tetragonal AlAu<sub>4</sub>Rb<sub>2</sub>Ge<sub>3</sub> (P-4m2, no. 115) by ML-r2SCAN → ħω_p 4.46 eV